Estimates, from a fitted model

For each compound: ML-estimated ionization potential I_p [eV]; ML-estimated energy gap [electron volts]
GeH5CBr3N2 = 6.48 2.98
C6Se2O3F8 (P-1) = 7.70 3.48
rhodium vanadium selenide Rh0.1876V0.4824Se2 = 5.62 0.72
vanadium iron oxide V0.552Fe0.368O = 4.59 0.87
GeHSN3F2 = 7.63 3.71
Cs3Sb2F9 = 7.20 5.22
germanium(II) oxide = 5.73 1.97
potassium lithium nickel fluoride K2LiNiF6 = 7.52 2.63
TbLiB6Se11 = 6.11 2.23
LaH5CI3N2 = 6.00 2.82
Rb3Sb2I9Br2Cl2 = 6.24 1.62
thallium zinc tin selenide Tl2ZnSnSe4 = 6.18 1.25
TiN2 = 5.13 1.47
calcium aluminum arsenide Ca3Al2As4 = 4.30 1.59
N2H8Ir0.47Os0.53Cl6 = 6.80 2.02
Cs2GeI2Cl6 = 7.07 2.20
zinc tin nitride Zn1.1Sn0.9N2 = 5.69 1.41
CrTe0.03S0.97Br = 6.58 1.44
LaN0.9024O0.0376 = 3.29 1.42
ZrH6CNCl3 = 7.41 3.76
tantalum aluminum sulfide Ta5Al3S11 = 5.01 0.86
CoCrBaSF6 = 6.31 2.56
barium chromium indium antimonide Ba9Cr2In3Sb13 = 3.73 0.03
CuNaSeP = 4.16 1.58